Output of a DFT surrogate for materials that may not exist (not calculations):

According to ML-r2SCAN+U, CoAsO3 (#62) has a hole mass of 2.96 m_0.
According to ML-r2SCAN, a (112) slab of H2ZrN2 (#142) has an ionization potential of 4.90 eV.
At the ML-r2SCANh level, AgCd2GeTe4 (#5) (remark: without LO-TO splitting) shows an ω_max(Γ) of 197 cm^-1.
According to ML-r2SCAN, a (211) slab of Pt3Ga (#221) has a surface energy per unit area of 1.78 J m⁻².